Machine-learning estimates, not calculations

ML-HSE06 run on monoclinic HfO2, pair made of a N interstitial and O-site N (remark: shallow levels aren't counted) finished: transition level above valence band (+6/+4) = 0.53 eV